Task: estimate the ML-r2SCAN+rVV10 and r2SCAN result for Ag3NbSe3Te (space group R3m).
Answer: highest piezoelectric harvester figure of merit 0.1 GPa

Task: estimate the ML-r2SCAN+rVV10 and r2SCAN result for Mg3ZnSe4 (space group P-43m, cubic).
Answer: highest piezoelectric harvester figure of merit 0.7 GPa

Q: What does ML-r²SCAN give for ZnInGaSe2O2 (space group P1)?
A: The highest piezoelectric harvester figure of merit is 2.5 GPa.

Task: estimate the ML-r²SCAN result for GaAlWO6 (space group R3m, rhombohedral).
Answer: highest piezoelectric harvester figure of merit 4.1 GPa

Q: What does ML-r²SCAN give for MgZnGe2As4 (space group P1, triclinic)?
A: The highest piezoelectric harvester figure of merit is 0.1 GPa.

Task: estimate the ML-r²SCAN result for PbSn4O9 (space group C2).
Answer: highest piezoelectric harvester figure of merit 9.1 GPa

Task: estimate the ML-r2SCAN+rVV10 and r2SCAN result for K3SmP2S8 (space group P21, monoclinic).
Answer: highest piezoelectric harvester figure of merit 0.3 GPa

Task: estimate the ML-r²SCAN result for LiMg2SiSe4 (space group I-42m, tetragonal).
Answer: highest piezoelectric harvester figure of merit 1.0 GPa

Task: estimate the ML-r²SCAN result for SrMg2Al2N4 (space group Cm, monoclinic).
Answer: highest piezoelectric harvester figure of merit 3.5 GPa

Q: What does ML-r²SCAN give for Ag2CdGeO4 (space group Pmn21, orthorhombic)?
A: The highest piezoelectric harvester figure of merit is 11.5 GPa.

Q: What does ML-r²SCAN give for lithium hexafluoroplatinate(IV) (space group P321, trigonal)?
A: The highest piezoelectric harvester figure of merit is 0.2 GPa.

Q: What does ML-r2SCAN+U and HSE06 give for La2V2B4O11 (space group Pm)?
A: The highest piezoelectric harvester figure of merit is 2.1 GPa.

Q: What does ML-r²SCAN give for KNdTi2O6 (space group Pmc21)?
A: The highest piezoelectric harvester figure of merit is 26.1 GPa.

Q: What does ML-r2SCAN+rVV10 and r2SCAN give for Ba2CaBi2 (space group Cmc21, orthorhombic)?
A: The highest piezoelectric harvester figure of merit is 1.3 GPa.

Task: estimate the ML-r²SCAN result for KSmP2Se6 (space group P21).
Answer: highest piezoelectric harvester figure of merit 0.2 GPa

Q: What does ML-r²SCAN give for LaHoGe2O7 (space group C2, monoclinic)?
A: The highest piezoelectric harvester figure of merit is 11.9 GPa.

Task: estimate the ML-r²SCAN result for InYb3O6 (space group Cm, monoclinic).
Answer: highest piezoelectric harvester figure of merit 0.9 GPa

Task: estimate the ML-r²SCAN result for Pb2Al2O5 (space group P1, triclinic).
Answer: highest piezoelectric harvester figure of merit 5.1 GPa

Q: What does ML-r2SCAN+rVV10 and r2SCAN give for Bi2Se2S (space group R3m, rhombohedral)?
A: The highest piezoelectric harvester figure of merit is 0.5 GPa.

Task: estimate the ML-r2SCAN+rVV10 and r2SCAN result for ZnAl2SSe3 (space group P1, triclinic).
Answer: highest piezoelectric harvester figure of merit 0.2 GPa

Q: What does ML-r²SCAN give for Zn4TeO7 (space group F-43m, cubic)?
A: The highest piezoelectric harvester figure of merit is 2.9 GPa.

Q: What does ML-r2SCAN+U and HSE06 give for MgZnTe2O8 (space group P1)?
A: The highest piezoelectric harvester figure of merit is 4.6 GPa.

Task: estimate the ML-r2SCAN+rVV10 and r2SCAN result for Ag4TiSe4 (space group I-42m, tetragonal).
Answer: highest piezoelectric harvester figure of merit 2.1 GPa

Task: estimate the ML-r2SCAN+rVV10 and r2SCAN result for tellurium trioxide (space group Aea2, orthorhombic).
Answer: highest piezoelectric harvester figure of merit 2.8 GPa

Task: estimate the ML-r²SCAN result for chromium(VI) oxide (space group Pc, monoclinic).
Answer: highest piezoelectric harvester figure of merit 4.6 GPa

Q: What does ML-r2SCAN+rVV10 and r2SCAN give for MgSi3Se11 (space group P21)?
A: The highest piezoelectric harvester figure of merit is 0.2 GPa.

Q: What does ML-r2SCAN+U and HSE06 give for Ag3CrSbO7 (space group I4mm, tetragonal)?
A: The highest piezoelectric harvester figure of merit is 1.4 GPa.

Task: estimate the ML-r2SCAN+rVV10 and r2SCAN result for Rb4TiPo4 (space group P31m, trigonal).
Answer: highest piezoelectric harvester figure of merit 0.6 GPa

Task: estimate the ML-r²SCAN result for TiAsO4 (space group Cm).
Answer: highest piezoelectric harvester figure of merit 3.1 GPa

Task: estimate the ML-r²SCAN result for selenium trioxide (space group Pna21, orthorhombic).
Answer: highest piezoelectric harvester figure of merit 1.8 GPa

Q: What does ML-r2SCAN+rVV10 and r2SCAN give for CdInPSe (space group R3m, rhombohedral)?
A: The highest piezoelectric harvester figure of merit is 0.2 GPa.